Learned estimates of DFT results for real and hypothetical materials (not calculations)

Calculations on Y₂Rh₃Ge₅ [Ibam] with ML-DFT (r2SCAN) yield a shear modulus of 46 GPa.
With ML-hybrid DFT (HSE06), we obtain for NaAg₃O₂ [Ibam] a predicted band gap of 1.8 eV.
With ML-hybrid DFT (HSE06), we obtain for FeH₂₈C₃₆O₇ [C2/c] a predicted band gap of 2.9 eV.
Calculations on Li₂CuInCl₈ [Cmmm] with ML-DFT (r2SCAN) yield a hole mass of 2.3 m_e.
Calculations on P63/mmc WSe2(0001) on P63/mmc MoTe2(0001) with ML-r2SCAN+rVV10 with HSE06 band edges yield a valence offset (film less substrate) of 0.0 eV.
Calculations on the AlIr/a-HfO₂ interface, interfacial oxygen 4.5 nm⁻² with ML-DFT (r2SCAN) (remark: a learned potential made the glass; this method failed a lab check) yield an effective work function of 4.4 eV.
Calculations on Ga₂Ge₂AsTe [P3̄m1] with ML-r2SCAN+rVV10 yield a mean lattice thermal conductivity with one isotope of each element at 300 K by the Boltzmann equation in r2SCAN of 18 W/(m K).
With ML-DFT (r2SCAN), we obtain for the (10-4) surface of SrMgAs2O7 [P21/c] an ionization energy of 7.3 eV.
Calculations on amorphous BaO-doped TiO₂ (24 mol% BaO) with ML-r2SCAN+rVV10 (remark: a learned potential made the glass) yield a Young's modulus of 87 GPa.
Calculations on SrCa₂Al₃B₃O₁₂ [C2/c] with ML-r2SCAN, quasi-harmonic to first order yield a mean linear thermal expansion at 300 K by r2SCAN of 6 10⁻⁶/K.
With ML-r2SCANh, we obtain for Ti₃W₂O₁₂ [Pbcn] an electronic permittivity of 4.2.
With ML-DFT (r2SCAN), we obtain for Ti8HfN6Bi2 [Cm] a formation energy of -1.4 eV per atom.